Machine-learning estimates, not calculations

We ran estimated r²SCAN+rVV10 on hexagonal holmium (10-10) grown on orthorhombic nickel monosilicide (111) and found that its work of separation is 3.76 J/m².

We ran estimated r²SCAN+rVV10 on cubic lanthanum monoselenide (100) grown on cubic beryllium telluride (110) (remark: this method failed a lab check: work of separation) and found that its work of separation is 0.56 J/m².

We ran estimated r²SCAN+rVV10 on tetragonal Y2BiO2 (101) grown on orthorhombic HfGeTe4 (010) (remark: this method failed a lab check: work of separation) and found that its work of separation is 0.8 J/m².

We ran estimated r²SCAN+rVV10 on tetragonal silver indium sulfide (110) grown on cubic scandium fluoride (110) and found that its work of separation is 0.93 J/m².